Neural-network predictions for materials that may not exist.

ML-DFT-r2SCAN run on YCo9Al2 (P4/mbm) finished: bulk modulus B = 152 GPa
ML-DFT-r2SCAN run on Pr2Sn3O (Cmmm) finished: bulk modulus B = 62 GPa
ML-DFT-r2SCAN run on Mg2Ti3Zn23 (Pmmm) finished: bulk modulus B = 94 GPa
ML-DFT-r2SCAN run on IrNiW (Immm) finished: bulk modulus B = 321 GPa
ML-r²SCAN+U run on MnSO₄·5H₂O (P1̄) finished: bulk modulus B = 36.1 GPa
ML-DFT-r2SCAN run on Ca₂Cu₃OSe₈Ta₄ (P1̄) finished: bulk modulus B = 78 GPa
ML-r²SCAN+rVV10 run on C₁₀H₁₈N₄O₆ (P1̄) finished: bulk modulus B = 18.7 GPa
ML-DFT-r2SCAN run on AgFeIrLaNi (Pbcm) finished: bulk modulus B = 121 GPa
ML-r²SCAN+rVV10 run on Cs14ZrMnZn21Se31 (Fmmm) finished: bulk modulus B = 28.0 GPa
ML-r²SCAN+rVV10 run on HgO₆PdSe (P3̄1c) finished: bulk modulus B = 145 GPa
ML-r²SCAN+U run on F₅LiZr (C2/c) finished: bulk modulus B = 57 GPa
ML-DFT-r2SCAN run on Mn₄Ni₇Sn₆ (Im3̄m) finished: bulk modulus B = 117 GPa
ML-DFT-r2SCAN run on NbPd₃ (I4/mmm) finished: bulk modulus B = 218 GPa
ML-r²SCAN+rVV10 run on As₃InTb₄ (I4/mmm) finished: bulk modulus B = 79 GPa
ML-r²SCAN+rVV10 run on Ca3LaTe4 (Cmmm) finished: bulk modulus B = 46.1 GPa
ML-DFT-r2SCAN run on Cd₂GdSn (P4/mmm) finished: bulk modulus B = 63 GPa
ML-DFT-r2SCAN run on K₂RbSb₃Zn₃ (Pbca) finished: bulk modulus B = 27.2 GPa
ML-DFT-r2SCAN run on B₈Li₂Pb₂Zr₃ (R3̄m) finished: bulk modulus B = 88 GPa
ML-DFT-r2SCAN run on Li₂SSeZn (R3m) finished: bulk modulus B = 48.5 GPa
ML-DFT-r2SCAN run on Hf2Be4ZnGa (P-3m1) finished: bulk modulus B = 128 GPa
ML-r²SCAN+rVV10 run on Ag₂Br₄Ge (I4/mmm) finished: bulk modulus B = 36.3 GPa
ML-DFT-r2SCAN run on ordered Zr₀.₈Ti₀.₂ (Ibam) finished: bulk modulus B = 92 GPa
ML-DFT-r2SCAN run on PdPtRh₆ (P4/mmm) finished: bulk modulus B = 265 GPa
ML-DFT-r2SCAN run on As₃B₂Sn₃W₈Y₃Zr₃ (P1) finished: bulk modulus B = 155 GPa
ML-DFT-r2SCAN run on F₃Sc (Pnma) finished: bulk modulus B = 90 GPa
ML-r²SCAN+U run on Ag2SiO5 (P-1) finished: bulk modulus B = 65 GPa
ML-r²SCAN+rVV10 run on AsGa₃Te₂ (P3̄m1) finished: bulk modulus B = 43.7 GPa
ML-DFT-r2SCAN run on Co₃Li₅Ni₂O₁₀ (P2/m) finished: bulk modulus B = 144 GPa
ML-DFT-r2SCAN run on MgMnS₄Sn (Imma) finished: bulk modulus B = 68 GPa
ML-DFT-r2SCAN run on FeNiP₆ (C2/m) finished: bulk modulus B = 148 GPa
ML-DFT-r2SCAN run on B₃CSc₂ (Pmm2) finished: bulk modulus B = 204 GPa
ML-DFT-r2SCAN run on InMgPr (P6̄2m) finished: bulk modulus B = 52 GPa